According to ML-DFT (r2SCAN), Mg6ZnIn5 (space group P2/m) has a reflectivity at 633 nm of 76.8 %. According to ML-DFT (r2SCAN), Ta$_2$Nb$_3$V intermetallic (space group Cmmm) has a reflectivity at 633 nm of 56.6 %. According to ML-DFT (r2SCAN), PdCuRhGa intermetallic (space group F-43m) has a reflectivity at 633 nm of 56.3 %. At the ML-DFT (r2SCAN) level, La$_2$NiSn$_3$ intermetallic (space group Cm) shows a reflectivity at 633 nm of 53.5 %. At the ML-DFT (r2SCAN) level, Hf$_2$In$_3$Sn$_3$ intermetallic (space group Pmmm) shows a reflectivity at 633 nm of 63.4 %. At the ML-DFT (r2SCAN) level, the cobalt ruthenium indium carbide Co$_2$RuInC (space group P4/mmm) shows a reflectivity at 633 nm of 54.0 %. According to ML-DFT (r2SCAN), Sc$_2$PtSn intermetallic (space group Amm2) has a reflectivity at 633 nm of 53.9 %. According to ML-DFT (r2SCAN), the manganese ruthenium tin silicide Mn$_3$RuSn$_3$Si$_2$ (space group P-62m) has a reflectivity at 633 nm of 56.3 %. At the ML-DFT (r2SCAN) level, La$_2$Au$_2$Sb$_2$B (space group C2/m) shows a reflectivity at 633 nm of 46.9 %. According to ML-DFT (r2SCAN), the calcium platinum indium germanide Ca$_2$PtIn$_4$Ge$_2$ (space group I4/mmm) has a reflectivity at 633 nm of 55.2 %. According to ML-r²SCAN+rVV10, Sn$_4$TePdO$_4$ (space group P4/mmm) has a reflectivity at 633 nm of 34.1 %. At the ML-r²SCAN+rVV10 level, Nb$_2$NSe$_2$ (space group R-3m) shows a reflectivity at 633 nm of 44.5 %. According to ML-DFT (r2SCAN), Sr$_2$Pd$_2$TiAl intermetallic (space group Ibam) has a reflectivity at 633 nm of 57.1 %. According to ML-DFT (r2SCAN), LaZn$_{11}$Sc intermetallic (space group C2/m) has a reflectivity at 633 nm of 62.9 %. According to ML-r²SCAN+rVV10, the iridium silicide Ir$_4$Si$_5$ (space group P2$_1$/m) has a reflectivity at 633 nm of 40.3 %. According to ML-DFT (r2SCAN), CsPt4Si4 (space group I422) has a reflectivity at 633 nm of 40.2 %. According to ML-DFT (r2SCAN), BaScRuO6 (space group P312) has a reflectivity at 633 nm of 32.2 %. According to ML-DFT (r2SCAN), LaRhZn (space group P3m1) has a reflectivity at 633 nm of 54.7 %. At the ML-DFT (r2SCAN) level, CaAgSn$_3$ intermetallic (space group Cm) shows a reflectivity at 633 nm of 60.3 %. At the ML-DFT (r2SCAN) level, Ca$_3$Sc$_4$InNi$_3$Ru$_4$ (space group Pmmm) shows a reflectivity at 633 nm of 54.0 %. At the ML-DFT (r2SCAN) level, Au2InSn3 (space group Ibam) shows a reflectivity at 633 nm of 74.5 %. According to ML-DFT (r2SCAN), Np$_2$Al$_7$Zn$_5$Ag$_4$ intermetallic (space group P4/mmm) has a reflectivity at 633 nm of 61.0 %. According to ML-DFT (r2SCAN), the calcium manganese cobalt phosphide CaMnCoP$_2$ (space group I-4m2) has a reflectivity at 633 nm of 46.7 %. At the ML-DFT (r2SCAN) level, VFeOsAl intermetallic (space group Pnma) shows a reflectivity at 633 nm of 60.4 %.